Predictions of a model fitted to DFT for real and hypothetical materials

Within ML-r2SCAN, BaMg₃In₂ (C2/m, monoclinic) is found to have an ε2^inter(0.5 eV) of 57.